Machine-learning estimates

## thorium oxysulfide (001) [P4/nmm]/germanium(110) [Fd-3m] heterostructure
ML-r2SCAN+rVV10 with HSE06 band edges results
Ev(ThOS) - Ev(Ge): -2.14 eV

## barium tritelluride (100) [P-421m]/indium phosphide (110) [F-43m] heterostructure
ML-r2SCAN+rVV10 with HSE06 band edges results
Ev(BaTe3) - Ev(InP): 0.02 eV

## copper aluminum ditelluride (110) [I-42d]/cadmium telluride (110) [F-43m] heterostructure
ML-r2SCAN+rVV10 with HSE06 band edges results
Ev(CuAlTe2) - Ev(CdTe): 0.34 eV

## tin disulfide (0001) [P-3m1]/yttrium niobate (010) [C2/c] heterostructure
ML-r2SCAN+rVV10 with HSE06 band edges results
Ev(SnS2) - Ev(YNbO4): 1.02 eV

## thallium antimony telluride (0001) [R-3m]/gallium arsenide (110) [F-43m] heterostructure
ML-r2SCAN+rVV10 with HSE06 band edges results
Ev(TlSbTe2) - Ev(GaAs): 0.71 eV

## HZO(001) [P-1] [baddeleyite (001)]/aluminum phosphide (100) [F-43m] heterostructure
ML-r2SCAN+rVV10 with HSE06 band edges results
Ev(HfZrO4) - Ev(AlP): -2.89 eV

## F-43m LuNiSb(110) on R-3m RbNdS2(0001)
ML-r2SCAN+rVV10 with HSE06 band edges results
remark: 4f levels left out
Ev(LuNiSb) - Ev(RbNdS2): 0.21 eV

## lead metaantimonate (10-12) [P-31m]/magnesium germanium nitride (010) [Pna21] heterostructure
ML-r2SCAN+rVV10 with HSE06 band edges results
Ev(PbSb2O6) - Ev(MgGeN2): -0.31 eV